Machine-learning estimates for known or invented materials (not first-principles results)

[ML-r²SCAN+rVV10 with HSE06 band edges] cubic HoHg(110) deposited on monoclinic VS4(11-1) (remark: this method failed a lab check; 4f levels left out): hole Schottky barrier = 1.12 eV
[ML-r²SCAN+rVV10 with HSE06 band edges] cubic Rh(111) deposited on tetragonal AlGaAs2(100) [zincblende (110)] (remark: this method failed a lab check): hole Schottky barrier = 0.97 eV
[ML-r²SCAN+rVV10 with HSE06 band edges] monoclinic CuAl(001) deposited on rhombohedral La4Ti3O12(01-12) (remark: this method failed a lab check): hole Schottky barrier = 3.80 eV
[ML-r²SCAN+rVV10 with HSE06 band edges] Fm-3m Ni(100) on I-42m Cu2CdGeTe4(001) (remark: this method failed a lab check): hole Schottky barrier = 0.17 eV
[ML-r²SCAN+rVV10 with HSE06 band edges] cubic CoSi2(110) deposited on cubic BaZrO3(100) (remark: this method failed a lab check): hole Schottky barrier = 3.07 eV
[ML-r²SCAN+rVV10 with HSE06 band edges] hexagonal Ti(10-11) deposited on cubic Sr3BiN(110) (remark: this method failed a lab check): hole Schottky barrier = 0.59 eV
[ML-r²SCAN+rVV10 with HSE06 band edges] hexagonal Cd(10-11) deposited on cubic Rb2O(111) (remark: this method failed a lab check): hole Schottky barrier = 0.75 eV
[ML-r²SCAN+rVV10 with HSE06 band edges] Pm-3m HoTl(100) on R-3m MgCN2(01-12) (remark: this method failed a lab check; 4f levels left out): hole Schottky barrier = 3.92 eV
[ML-r²SCAN+rVV10 with HSE06 band edges] tetragonal NbIr(101) deposited on SiC(110) (F-43m) (remark: this method failed a lab check): hole Schottky barrier = 1.58 eV
[ML-r²SCAN+rVV10 with HSE06 band edges] Fm-3m Al(111) on P2/c ZnWO4(010) (remark: this method failed a lab check): hole Schottky barrier = 4.09 eV
[ML-r²SCAN+rVV10 with HSE06 band edges] tetragonal TiAl3(112) deposited on monoclinic Sc2Si2O7(110) (remark: this method failed a lab check): hole Schottky barrier = 5.06 eV
[ML-r²SCAN+rVV10 with HSE06 band edges] cubic ErAs(100) deposited on cubic RuTe2(100) (remark: this method failed a lab check; 4f levels left out): hole Schottky barrier = 0.95 eV
[ML-r²SCAN+rVV10 with HSE06 band edges] P4/mmm FePt(100) on Pna21 MgGeN2(010), fit 2 (remark: this method failed a lab check): hole Schottky barrier = 2.41 eV
[ML-r²SCAN+rVV10 with HSE06 band edges] tetragonal NbP(001) deposited on rhombohedral Ge4As2Te7(0001) (remark: this method failed a lab check): hole Schottky barrier = 0.14 eV
[ML-r²SCAN+rVV10 with HSE06 band edges] trigonal PtSe2(0001) deposited on cubic ZnTe(110), lattice match 2 (remark: this method failed a lab check): hole Schottky barrier = 0.59 eV
[ML-r²SCAN+rVV10 with HSE06 band edges] cubic Ag(110) deposited on tetragonal AgGaSe2(110) (remark: this method failed a lab check): hole Schottky barrier = 0.97 eV